Estimates for ideal, clean interfaces

β-W(100) deposited on AgTaF<sub>6</sub>(001) | surrogate r2SCAN+rVV10 (remark: this method failed a lab check: work of separation) | work of separation 1.66 J/m²
Zn(0001)/In<sub>2</sub>O<sub>3</sub>(110) (bixbyite structure) stack | surrogate r2SCAN+rVV10 (remark: this method failed a lab check: a work of adhesion's change between two substrates) | work of separation 1.24 J/m²
F-43m ZnTe(110) on Immm RbO(011) | surrogate r2SCAN+rVV10 | work of separation 0.2 J/m²
NbAu<sub>2</sub>(11-20) deposited on YGe<sub>3</sub>(010) | surrogate r2SCAN+rVV10 | work of separation 3.45 J/m²
LaMg(111) deposited on YZn(111) | surrogate r2SCAN+rVV10 | work of separation 2.2 J/m²
Fm-3m TiN(100) on Fddd TiGe2(111) | surrogate r2SCAN+rVV10 | work of separation 1.08 J/m²
AlSb(110) deposited on Ba<sub>2</sub>PbO<sub>4</sub>(110) | surrogate r2SCAN+rVV10 | work of separation 1.9 J/m²
TiAl<sub>3</sub>(001) deposited on Cs<sub>2</sub>O(10-14) | surrogate r2SCAN+rVV10 (remark: this method failed a lab check: work of separation) | work of separation 0.64 J/m²